Approximate values: calculated results with some random noise added.

Method: approximate HSE; property: VBM of GaAs relative to Ge; structure: the GaAs-on-Ge(110) heterojunction; value: -0.6 eV.
The approximate r²SCAN data give the E_f^vac for vacancy-assisted diffusion of substitutional Mo on Ir sites in fcc Ir as about 1.86 eV.
Turning to Li on Ga's site next to Zr on Ga's site in beta-Ga2O3 (C2/m), the approximate HSE donor ionization energy (+/0) amounts to 3.64 eV.
Question: For Rh in Cu at 750 K, what is the free energy of solute segregation to grain boundaries in approximate r²SCAN? Answer: about 0.0 eV.
With the approximate r2SCAN+rVV10 with HSE06 band edges functional, the p-type barrier height for a film of cubic TiC(100) on triclinic In4Sn3O12(01-1) (remark: this method failed a lab check: a barrier's change between two metals on one substrate) works out to 3.44 eV.
With approximate HSE, the (5+/3+) transition level above the valence band for the C–F complex (C_{O}–F_{O}) in β-Ga2O3 (C2/m, No. 12) (remark: C_O–F_O(+5) may not be converged; the host may rearrange around C_O–F_O(+3)) is 1.83 eV.
Based on approximate r²SCAN, the E_f^vac for vacancy-assisted diffusion of substitutional Ru on Ta sites in bcc Ta is estimated at about 2.94 eV.
